Machine-learning estimates, not calculations

| Crystal | Functional | Remark | Result |
|---|---|---|---|
| P63/mmc CuScO2(11-20) on Fm-3m CaF2(110) | surrogate r²SCAN+rVV10 | - | separation work 1.46 J/m2 |
| BaZrO3(110)/IrAs3(110) interface | surrogate r²SCAN+rVV10 | - | separation work 1.15 J/m2 |
| P63mc BeO(11-20) on R-3 BaSnF6(11-20) | surrogate r²SCAN+rVV10 | - | separation work 0.55 J/m2 |
| FeCo(110)/Ca2SnO4(010) interface | surrogate r²SCAN+rVV10 | this method failed a lab check: work of separation | separation work 2.66 J/m2 |
| Pt2Ge(10-10)/Be(10-10) interface | surrogate r²SCAN+rVV10 | - | separation work 4.13 J/m2 |
| LaPd3(100)/ZrC(100) interface | surrogate r²SCAN+rVV10 | - | separation work 2.85 J/m2 |
| LiCl(100)/InF3(10-11) interface | surrogate r²SCAN+rVV10 | - | separation work 0.63 J/m2 |
| Ti2O(10-10)/Al4C3(0001) interface | surrogate r²SCAN+rVV10 | this method failed a lab check: work of separation | separation work 2.5 J/m2 |
| ZrSi(001)/NiSi3P4(102) interface | surrogate r²SCAN+rVV10 | this method failed a lab check: work of separation | separation work 2 J/m2 |
| Ca(111) in contact with Zr-terminated SrZrO3(010) | surrogate r²SCAN+rVV10 | this method failed a lab check: a work of adhesion's change between two substrates | ideal work of separation (W_sep) 1.2 J/m2 |
| RuAl(110) on BiOCl(001) (matlockite structure) | surrogate r²SCAN+rVV10 | this method failed a lab check: a work of adhesion's change between two substrates | ideal work of separation (W_sep) 0.51 J/m2 |
| Ti(0001)/SnO2(101) interface | surrogate r²SCAN+rVV10 | this method failed a lab check: work of separation | separation work 6.41 J/m2 |
| hexagonal MoTe2(0001)/MgO2H2(0001) interface | surrogate r²SCAN+rVV10 | - | separation work 0.24 J/m2 |
| Ti2GaC(10-10)/BaZnOS(110) interface | surrogate r²SCAN+rVV10 | this method failed a lab check: work of separation | separation work 2.48 J/m2 |
| Pmmm KAuO2(011) on R-3m RbDyO2(10-14) | surrogate r²SCAN+rVV10 | - | separation work 0.79 J/m2 |
| P63/mmc Hf(10-10) on P63/mmc Ti2AlC(0001) | surrogate r²SCAN+rVV10 | - | separation work 3.89 J/m2 |
| Ru(10-10)/PrMg(110) interface | surrogate r²SCAN+rVV10 | - | separation work 3.76 J/m2 |
| Cmc21 MoP2(010) on R-3m CdCN2(11-20) | surrogate r²SCAN+rVV10 | this method failed a lab check: work of separation | separation work 0.64 J/m2 |
| CoSi(110)/Ta5B6(010) interface | surrogate r²SCAN+rVV10 | - | separation work 3.7 J/m2 |
| Pd3Te2(010)/CoGa(110) interface | surrogate r²SCAN+rVV10 | - | separation work 2.22 J/m2 |
| K(111)/Al2TiO5(011) interface | surrogate r²SCAN+rVV10 | this method failed a lab check: work of separation | separation work 0.83 J/m2 |
| P63/mmc Ho(10-10) on Pm-3m TiRu(100) | surrogate r²SCAN+rVV10 | - | separation work 4.16 J/m2 |
| P63/mmc Mg(0001) on Pm-3m Pd3Sn(110) | surrogate r²SCAN+rVV10 | - | separation work 3.06 J/m2 |
| SiO2(101) (I-42d)/Fe2O3(0001) interface | surrogate r²SCAN+rVV10 | - | separation work 2.45 J/m2 |
| I4/mcm Co2B(101) on P-3m1 Ta2C(10-10) | surrogate r²SCAN+rVV10 | - | separation work 6.06 J/m2 |
| CsAu(100)/cubic CdSe(100) interface | surrogate r²SCAN+rVV10 | - | separation work 1.17 J/m2 |
| P63/mmc Mg(10-11) on P-3m1 Sm2O2Se(01-11) | surrogate r²SCAN+rVV10 | this method failed a lab check: work of separation | separation work 1.16 J/m2 |
| Imma BaAg2(121) on Fm-3m Cu(100) | surrogate r²SCAN+rVV10 | - | separation work 1.99 J/m2 |
| SrTl(111)/LaGaO3(110) interface | surrogate r²SCAN+rVV10 | this method failed a lab check: work of separation | separation work 1.27 J/m2 |
| LaZn(110)/CrB4(101) interface | surrogate r²SCAN+rVV10 | - | separation work 2.74 J/m2 |
| P4/mbm Nb3Si2(100) on R3m NiS(11-20) | surrogate r²SCAN+rVV10 | - | separation work 3.08 J/m2 |
| VIr3(110)/perovskite CaSnO3(010) interface | surrogate r²SCAN+rVV10 | this method failed a lab check: work of separation | separation work 2.96 J/m2 |